ML-r²SCAN+U predicts that cubic F6 Mn1 Na2 [Fm-3m] has a zero-point vibrational energy (ZPVE) of 53.1 meV/atom.